Estimated by a model fitted to DFT

formula, theory, remark, work of separation W_sep [J m⁻²]
P63/mmc Os(10-10) on Fm-3m BaO(100), surrogate r²SCAN+rVV10, this method failed a lab check: work of separation, 1.37
Ba(110)/VC(001) (rock salt structure) interface, surrogate r²SCAN+rVV10, "this method has passed no lab check, and failed one on pairs that react", 1.61
bcc V(110) covered by hexagonal Ti2GaC(0001), surrogate r²SCAN+rVV10, -, 4.74
cubic Li2Se(110) covered by tetragonal CuGaS2(110), surrogate r²SCAN+rVV10, -, 0.45
hexagonal SrAgP(0001) covered by TiSi2(021) [Cmcm], surrogate r²SCAN+rVV10, this method failed a lab check: work of separation, 1.69
Cmcm VB(001) on Fd-3m NdMg2(111), surrogate r²SCAN+rVV10, -, 3.12
hexagonal La(0001) covered by C15 YRh2(100), surrogate r²SCAN+rVV10, -, 3.37
FeB-type ZrGe(001) covered by fcc Ag(100), surrogate r²SCAN+rVV10, -, 1.82
I4/mcm Zr2Ni(211) on Fm-3m Ca(100), surrogate r²SCAN+rVV10, -, 1.86
hexagonal Ta3AlC2(0001) covered by hexagonal SrPd5(0001), surrogate r²SCAN+rVV10, -, 5.34
P4/mmm MnIr(112) on Fm-3m K2Pt(110), surrogate r²SCAN+rVV10, this method failed a lab check: work of separation, 1.98
tetragonal LaOCl(001) covered by cubic GaN(100), surrogate r²SCAN+rVV10, -, 0.28
C15 ZrW2(111) covered by 1T'-MoTe2(001), surrogate r²SCAN+rVV10, -, 2.04
tetragonal CoSn2(110) covered by bcc Nb(100), surrogate r²SCAN+rVV10, -, 3.44
cubic LaZn(100) covered by tetragonal MnIr(110), surrogate r²SCAN+rVV10, -, 3.69
hexagonal NaO(10-10) covered by cubic LiBr(110), surrogate r²SCAN+rVV10, -, 0.85
cubic CdTe(110) covered by tetragonal CdZnTe2(001) [zincblende (100)], surrogate r²SCAN+rVV10, -, 0.37
A15 Cr3Si(100) covered by trigonal Ni2In3(01-11), surrogate r²SCAN+rVV10, -, 3.05
Zr(0001)/Sn-terminated Ti2SnC(0001) (211 MAX structure) interface, surrogate r²SCAN+rVV10, "this method has passed no lab check, and failed one on pairs that react", 3.42
orthorhombic perovskite NaMgF3(001) covered by M'-GdTaO4(001), surrogate r²SCAN+rVV10, -, 1.27
hexagonal Mg(10-10) covered by γ′-Cu3Al(021), surrogate r²SCAN+rVV10, -, 2.02
cubic TiPtSn(100) covered by tetragonal ZrAl3(001), surrogate r²SCAN+rVV10, this method failed a lab check: work of separation, 2.95
Pm-3m YZn(100) on Pnma SrRuO3(010), surrogate r²SCAN+rVV10, -, 5.35
cubic BaS(100) covered by L12 Ni3Si(100), surrogate r²SCAN+rVV10, this method failed a lab check: work of separation, 1.54
pyroxene-type BiGaO3(001) covered by cementite-type Cr3C(011), surrogate r²SCAN+rVV10, this method failed a lab check: work of separation, 2.52
hexagonal Zr(10-11) covered by cubic NbC(100), surrogate r²SCAN+rVV10, -, 3.7
Fd-3m Ge(111) on I4122 CdAs2(100), surrogate r²SCAN+rVV10, -, 1.15
orthorhombic HfTe5(010) covered by cubic PtSn2(111), surrogate r²SCAN+rVV10, -, 0.34
rhombohedral BaSnF6(10-10) covered by hexagonal AlN(11-20), surrogate r²SCAN+rVV10, -, 1.93
pyrite-type PdAs2(100) covered by hexagonal Pt2Si3(10-10), surrogate r²SCAN+rVV10, -, 1.61
P6/mmm YGa2(0001) on Pm-3n Cr3Si(111), surrogate r²SCAN+rVV10, -, 3.39
orthorhombic CaTi2O4(010) covered by D0a TaNi3(010), surrogate r²SCAN+rVV10, -, 2.94